Machine-learning estimates, not calculations

1. 2H-MoS2 (P63/mmc), Ag on Mo's site next to Zn on Mo's site: ML-estimated DFT-HSE06 binding energy E_b (positive = bound) for E_F at midgap 0.53 eV
2. monoclinic HfO2 (No. 14), Ca-Mo pair (Ca(Hf)–Mo(Hf)): ML-DFT-HSE06 binding energy E_b (positive = bound) for (Ca(Hf)-Mo(Hf))³⁺ formed from Ca(Hf)⁰ + Mo(Hf)²⁺ + h⁺ 0.23 eV
3. C-type O3Y2, Na-P pair (Na(Y)–P(O)): surrogate DFT-HSE06 binding energy E_b (positive = bound) for (Na(Y)-P(O))⁺ formed from Na(Y)²⁻ + P(O)³⁺ 2.88 eV
4. zincblende InP (No. 216), P-F pair (P(In)–F(i)): surrogate DFT-HSE06 binding energy E_b (positive = bound) for (P(In)-F(i))⁻ formed from P(In)⁰ + F(i)⁻ 0.51 eV
5. cubic AsB, As-Sr pair (As(B)–Sr(B)): ML-estimated DFT-HSE06 binding energy E_b (positive = bound) for (As(B)-Sr(B))⁰ formed from As(B)⁺ + Sr(B)⁻ 0.45 eV
6. β-N4Si3, P-vacancy pair (P(N)–V(N)): ML-DFT-HSE06 binding energy E_b (positive = bound) for E_F at midgap 1.08 eV
7. diamond-cubic Ge, Te-vacancy complex (Te(Ge)–V(Ge)): surrogate DFT-HSE06 binding energy E_b (positive = bound) for E_F at the VBM 1.58 eV
8. zincblende AsGa (No. 216), As-Ta pair (As(Ga)–Ta(Ga)): surrogate DFT-HSE06 binding energy E_b (positive = bound) for (As(Ga)-Ta(Ga))³⁺ formed from As(Ga)⁺ + Ta(Ga)²⁺ -0.46 eV
9. wurtzite GaN (No. 186), C-K pair (C(N)–K(i)): estimated DFT-HSE06 binding energy E_b (positive = bound) for E_F at midgap 0.67 eV
10. InGaZnO4 (P2/m), Ag on Zn's site next to a vacancy of Ga, an ordered alloy: surrogate DFT-HSE06 binding energy E_b (positive = bound) for (Ag(Zn)-V(Ga))⁻ formed from Ag(Zn)⁻ + V(Ga)⁰ 0.44 eV
11. zincblende SeZn, Al-Na pair (Al(Zn)–Na(i)): ML-estimated DFT-HSE06 binding energy E_b (positive = bound) for neutral pair from neutral constituents -0.39 eV
12. α-CaF2, Na-Si pair (Na(Ca)–Si(Ca)): surrogate DFT-HSE06 binding energy E_b (positive = bound) for (Na(Ca)-Si(Ca))²⁺ formed from Na(Ca)⁰ + Si(Ca)²⁺ 0.61 eV
13. cubic MgO (No. 225), Al-Ge pair (Al(Mg)–Ge(Mg)): ML-DFT-HSE06 binding energy E_b (positive = bound) for (Al(Mg)-Ge(Mg))⁺ formed from Al(Mg)⁺ + Ge(Mg)⁰ 0.1 eV
14. zincblende GaP, Si-Ti pair (Si(Ga)–Ti(Ga)): ML-predicted DFT-HSE06 binding energy E_b (positive = bound) for neutral pair from neutral constituents 0.77 eV
15. tetragonal HfO4Si (No. 141), Ga-Ge pair (Ga(Hf)–Ge(Si)): surrogate DFT-HSE06 binding energy E_b (positive = bound) for neutral pair from neutral constituents 0.3 eV
16. alpha-Al2O3, Sn-H pair (Sn(Al)–H(i)): ML-DFT-HSE06 binding energy E_b (positive = bound) for (Sn(Al)-H(i))⁻ formed from Sn(Al)⁰ + H(i)⁻ 1.2 eV
17. diamond cubic Si, F-Li pair (F(i)–Li(i)): estimated DFT-HSE06 binding energy E_b (positive = bound) for E_F at midgap 0.42 eV
18. monoclinic ZrO2 (P21/c), interstitial H next to interstitial N: surrogate DFT-HSE06 binding energy E_b (positive = bound) for (H(i)-N(i))⁴⁺ formed from H(i)⁺ + N(i)³⁺ -0.13 eV
19. β-Ga2O3 (No. 12), Ti-Mn pair (Ti(Ga)–Mn(i)): ML-predicted DFT-HSE06 binding energy E_b (positive = bound) for (Ti(Ga)-Mn(i))⁺ formed from Ti(Ga)⁰ + Mn(i)⁺ 0.15 eV
20. monoclinic ordered Hf0.5Zr0.5O2 (No. 7), Ga-Si pair (Ga(Hf)–Si(Zr)), an ordered alloy: ML-DFT-HSE06 binding energy E_b (positive = bound) for (Ga(Hf)-Si(Zr))³⁻ formed from Ga(Hf)⁻ + Si(Zr)²⁻ 0.18 eV
21. 3C-CSi, Ga-vacancy pair (Ga(C)–V(C)): estimated DFT-HSE06 binding energy E_b (positive = bound) for (Ga(C)-V(C))⁺ formed from Ga(C)⁻ + V(C)²⁺ 1.94 eV
22. anatase (O2Ti), C-Ta pair (C(O)–Ta(Ti)): surrogate DFT-HSE06 binding energy E_b (positive = bound) for (C(O)-Ta(Ti))²⁺ formed from C(O)⁺ + Ta(Ti)⁺ -0.06 eV
23. quartz-type GeO2, C-Na pair (C(O)–Na(Ge)): ML-DFT-HSE06 binding energy E_b (positive = bound) for neutral pair from neutral constituents 5.88 eV
24. sinoite (N2OSi2), Mg-Te pair (Mg(Si)–Te(N)): surrogate DFT-HSE06 binding energy E_b (positive = bound) for (Mg(Si)-Te(N))⁻ formed from Mg(Si)²⁻ + Te(N)⁺ 2.28 eV